## intermetallic Y2Cu4Ga3Sn [No. 115]
ML-DFT-r2SCAN results
resistivity times mean free path: 12.1 ×10⁻¹⁶ Ω m²

## intermetallic Li2ScZrPd2 [No. 99]
ML-DFT-r2SCAN results
resistivity times mean free path: 16.7 ×10⁻¹⁶ Ω m²

## ScAg4Au [F-43m]
ML-DFT-r2SCAN results
resistivity times mean free path: 15.2 ×10⁻¹⁶ Ω m²

## Hf8IrIn2 [Immm]
ML-DFT-r2SCAN results
resistivity times mean free path: 22.8 ×10⁻¹⁶ Ω m²

## La2Ni2Ge (lanthanum nickel germanide) [No. 127]
ML-DFT-r2SCAN results
resistivity times mean free path: 18.8 ×10⁻¹⁶ Ω m²

## SrMnGe2 [P21/m]
ML-DFT-r2SCAN results
resistivity times mean free path: 29.1 ×10⁻¹⁶ Ω m²

## Sc2FeGa3 [P63/mmc]
ML-DFT-r2SCAN results
resistivity times mean free path: 27.2 ×10⁻¹⁶ Ω m²

## Fe2Sb3As3Ir6Rh2 [No. 74]
ML-DFT-r2SCAN results
resistivity times mean free path: 35.7 ×10⁻¹⁶ Ω m²

## ZnAlB [P3m1]
ML-DFT-r2SCAN results
resistivity times mean free path: 11.3 ×10⁻¹⁶ Ω m²

## BaAuSe4 (barium gold selenide) [No. 25]
ML-DFT-r2SCAN results
resistivity times mean free path: 41.8 ×10⁻¹⁶ Ω m²

## Hf20Ti5Al2Pd3 [Immm]
ML-DFT-r2SCAN results
resistivity times mean free path: 26.0 ×10⁻¹⁶ Ω m²

## Sr2Pd2Pt4P (strontium palladium platinum phosphide) [No. 139]
ML-DFT-r2SCAN results
resistivity times mean free path: 19.2 ×10⁻¹⁶ Ω m²

## BeTl4NiSe8 (beryllium thallium nickel selenide) [No. 11]
ML-DFT-r2SCAN results
resistivity times mean free path: 159 ×10⁻¹⁶ Ω m²

## Y3Mn14Se18 [C2/m]
ML-DFT-r2SCAN results
resistivity times mean free path: 93 ×10⁻¹⁶ Ω m²

## intermetallic MnAu2Cu [No. 123]
ML-DFT-r2SCAN results
resistivity times mean free path: 10.2 ×10⁻¹⁶ Ω m²

## Co4Si4Mo3C2 [No. 194]
ML-DFT-r2SCAN results
resistivity times mean free path: 19.5 ×10⁻¹⁶ Ω m²

## La2Cu4Pt3Te (lanthanum copper platinum telluride) [No. 115]
ML-DFT-r2SCAN results
resistivity times mean free path: 29.5 ×10⁻¹⁶ Ω m²

## Ba2Nb2O5 (barium niobium oxide) [No. 129]
ML-DFT-r2SCAN results
resistivity times mean free path: 28.0 ×10⁻¹⁶ Ω m²

## Ca2MnCuNiSe3 [P-3c1]
ML-DFT-r2SCAN results
resistivity times mean free path: 108 ×10⁻¹⁶ Ω m²

## LaAlAs (lanthanum aluminum arsenide) [No. 119]
ML-DFT-r2SCAN results
resistivity times mean free path: 22.2 ×10⁻¹⁶ Ω m²

## intermetallic Ni4PdPt [No. 38]
ML-DFT-r2SCAN results
resistivity times mean free path: 7.6 ×10⁻¹⁶ Ω m²

## intermetallic Y4GaRh4Au3 [No. 221]
ML-DFT-r2SCAN results
resistivity times mean free path: 17.5 ×10⁻¹⁶ Ω m²

## Ca2La4Ti3Si3Pt20 [No. 146]
ML-DFT-r2SCAN results
resistivity times mean free path: 37.5 ×10⁻¹⁶ Ω m²

## intermetallic Sc2Cu12Au5 [No. 166]
ML-DFT-r2SCAN results
resistivity times mean free path: 13.4 ×10⁻¹⁶ Ω m²